Machine-learning estimates, not calculations

ML-predicted HSE06 predicts that the Na_Hf substitutional defect and substitutional Na on the Hf site side by side in monoclinic HfO2 has a binding energy of the -2 complex of 1.04 eV.

ML-HSE06 predicts that an interstitial Na atom and an interstitial Be atom side by side in 4H-SiC has a defect-pair binding energy for Be_i(0) + Na_i(+1) → Be_i–Na_i(+1) of 0.43 eV.

estimated HSE06 predicts that As on Ga's site next to interstitial Li in zinc-blende GaAs has a binding energy (positive if they attract) (As_Ga(0) + Li_i(+1) → As_Ga–Li_i(+1)) of 0.32 eV.

ML-estimated HSE06 predicts that a fluorine atom at an interstitial site beside substitutional arsenic on the gallium sublattice in InGaZnO4 (P2/m) (an ordered alloy) has a complex binding energy, As_Ga(0) + F_i(-1) → As_Ga–F_i(-1) of 0.45 eV.

ML-predicted HSE06 gives Al on Ge's site next to La on Ge's site in rutile GeO2 a binding energy (positive if they attract) (Al_Ge(-1) + La_Ge(0) → Al_Ge–La_Ge(-1)) of 0.37 eV.

estimated HSE06 predicts that As substituting for Al adjacent to the Cr_i defect in θ-Al2O3 has a neutral binding energy of 1.22 eV.

ML-estimated HSE06 predicts that a nearest-neighbor pair of a Co_i interstitial and Pd replacing a Si atom in silicon has a binding energy (positive if they attract) (Pd_Si(-1) + Co_i(+1) → Pd_Si–Co_i(0)) of 0.97 eV.

estimated HSE06 predicts that S on O's site next to interstitial K in cubic Y2O3 (Ia-3) has a binding energy (positive if they attract) (S_O(0) + K_i(0) → S_O–K_i(0)) of 0.37 eV.

estimated HSE06 gives As on N's site next to W on Ga's site in wurtzite GaN (P63mc) an energy released by the reaction As_N(0) + W_Ga(+2) → As_N–W_Ga(+2) of 0.43 eV.

ML-estimated HSE06 predicts that Se on O's site next to interstitial F in alpha-quartz SiO2 (P3221) has a binding energy (positive if they attract) (Se_O(0) + F_i(-1) → Se_O–F_i(-1)) of 0.51 eV.

estimated HSE06 predicts that substitutional molybdenum on the boron sublattice next to a P_B substitution in h-BN (P63/mmc) has a binding energy (positive if they attract) (Fermi level at the conduction band's bottom) of 1.06 eV.

ML-estimated HSE06 predicts that the nearest-neighbour pair of the Sc_Al substitutional defect and a single Ca atom replacing Al in w-AlN has an equilibrium binding energy at mid-gap of -0.04 eV.

ML-predicted HSE06 gives the first-neighbour pair formed by a single Te vacancy and the Al-on-Cd substitution in zinc-blende CdTe (F-43m) an equilibrium binding energy at the valence band's top of -0.7 eV.

estimated HSE06 predicts that a complex of a single Al atom replacing Zn and Zr occupying one Zn site at nearest-neighbour separation in ZnTe (F-43m) has a binding energy (positive if they attract) (between neutral defects) of 0.16 eV.

surrogate HSE06 predicts that a single As atom replacing Ca adjacent to a single Al atom replacing Ca in fluorite CaF2 has a neutral complex dissociation energy of 3.84 eV.

estimated HSE06 gives F on O's site next to Sn on Si's site in orthorhombic Si2N2O a binding energy (positive if they attract) (F_O(-1) + Sn_Si(0) → F_O–Sn_Si(-1)) of 2.1 eV.

ML-estimated HSE06 gives the Ti-on-C substitution and one B atom in place of a host C atom on neighbouring sites in C (Fd-3m) a binding energy (Fermi level at the valence band's top) of 2.34 eV.

ML-HSE06 predicts that a Ga atom occupying a Mo site paired with an extra, interstitial K atom in molybdenite (MoS2) (P63/mmc) has a pair binding energy (Ga_Mo(-2) + K_i(+1) → Ga_Mo–K_i(-1)) of 1 eV.

ML-predicted HSE06 gives Cl on O's site next to interstitial Li in rutile TiO2 a binding energy of the +2 complex of -0.01 eV.

ML-predicted HSE06 gives a complex of Lu substituting for Zr and substitutional Al on the Zr site at nearest-neighbour separation in monoclinic ZrO2 an energy released by the reaction Al_Zr(+1) + Lu_Zr(-1) → Al_Zr–Lu_Zr(0) of 1.39 eV.

surrogate HSE06 gives the Sc_Sn-Fe_i pair in romarchite (SnO) a neutral binding energy of 1.46 eV.

estimated HSE06 predicts that the Ca-on-Ga substitution and B substituting for Ga side by side in beta-Ga2O3 (C2/m) has an energy gain upon B_Ga(+1) + Ca_Ga(0) → B_Ga–Ca_Ga(+1) of 0.98 eV.

ML-estimated HSE06 predicts that the nearest-neighbour pair of the O monovacancy and the F-on-O substitution in periclase (MgO) has a binding energy (positive if they attract) (between neutral defects) of 0.16 eV.

estimated HSE06 predicts that a nearest-neighbor pair of a Cl atom at an interstitial site and Ga replacing a Sb atom in zinc-blende GaSb has a neutral binding energy of 1.28 eV.